Within ML-DFT-HSE06, AlMgBr4 (space group P-42c, No. 112) is found to have an electronic dielectric constant of 3.05.

Zn3Be23Ge2N20 (space group P321, No. 150) was studied in ML-DFT-r2SCAN, where its electronic contribution to the dielectric constant from r2SCAN equals 4.76.

Within ML-PBE0, Ra2GaTaO6 (space group P-3m1) is found to have an electronic dielectric constant of 4.05.

ordered Rb2ZnSiSnSb2.5P1.5 (space group P222_1, No. 17) was studied in ML-DFT-r2SCAN, where its electronic contribution to the dielectric constant from r2SCAN equals 9.6.

Within ML-DFT-HSE06, Pd2LaSbO6 (space group R-3) is found to have an electronic dielectric constant of 4.93.

Within ML-DFT-r2SCAN, NaLi7Cu4Sb2P2 (space group Pmn21) is found to have an electronic dielectric constant of 9.9.

ZrP2O7 (space group P-1, No. 2) was studied in ML-DFT-r2SCAN, where its electronic dielectric constant equals 2.71.

V2Cd2CuO8 (space group P2_1/c, No. 14) was studied in ML-DFT-HSE06, where its electronic dielectric constant equals 4.06.

Within ML-DFT-HSE06, NpLa3K4S8 (space group R-3m, No. 166) is found to have an electronic dielectric constant of 4.48.

Within ML-DFT-r2SCAN, Fe2Nb3GdO12 (space group P2_1/m, No. 11) is found to have an electronic dielectric constant of 5.55.

Cs3V4O13B (space group P3, No. 143) was studied in ML-HSE06, on the structure from HSEsol, where its optical dielectric constant ε∞ calculated with HSE06 equals 3.03.

AgBTe2O8 (space group C2/c, No. 15) was studied in ML-DFT-r2SCAN, where its electronic dielectric constant equals 4.29.

Within ML-DFT-r2SCAN, Al2MgN2 (space group P6_3/mmc, No. 194) is found to have an electronic contribution to the dielectric constant from r2SCAN of 6.22.

NpU2Ba3O9 (space group C2/m, No. 12) was studied in ML-r²SCAN+U and HSE06, where its electronic dielectric constant equals 4.39.

Within ML-DFT-r2SCAN, CoYBa2O5 (space group P2_1, No. 4) is found to have an electronic dielectric constant of 4.42.

Within ML-r²SCAN and r²SCAN+rVV10, Mg4RbAs2P (space group P4/mmm, No. 123) is found to have an electronic dielectric constant of 6.45.